Estimates, from a fitted model

# ML-estimated formation enthalpy [eV/atom]; ML-estimated Young modulus [GPa]
BaHo2S4 = -2.4, 90
Nd4Hf3S12 = -2.1, 100
Cs8Zn3H14 = -0.32, 21
SnI = -0.37, 24
SeI4 = 0.03, 14
DyMn2TlTe4 = -0.8, 44
Al11AgO17 = -3.3, 220
F4GaRb = -3.1, 67